Surrogate-model predictions

At the ML-estimated HSE06 level, As on O's site next to Lu on Al's site in α-Al2O3 (space group R-3c) (remark: shallow levels aren't counted) shows a (2+/1+) CTL above the VBM of 1.93 eV.
At the estimated HSE06 level, an As–La defect pair ($\mathrm{As_{O}}$–$\mathrm{La_{Hf}}$) in o-HfO$_2$ (space group Pca2$_1$) (remark: shallow levels aren't counted) shows a (6+/4+) CTL above the VBM of 1.16 eV.